# ML estimates for materials that may not exist (not first-principles results)

Calculations on Ca$_{4}$Ga$_{5}$Na$_{2}$Zn in No. 160 with ML-r2SCAN yield an unscreened plasma frequency of 2.9 eV.
Calculations on Ge$_{9}$Mn$_{3}$SiY$_{4}$ in No. 1 with ML-r2SCAN yield an unscreened plasma frequency of 2.0 eV.
With ML-r2SCAN, we obtain for Ta3Rh5 in Cmmm an unscreened plasma frequency of 3.7 eV.
Calculations on Ag4Sb3O8 in R-3m with ML-r²SCAN+rVV10 yield an unscreened plasma frequency of 2.4 eV.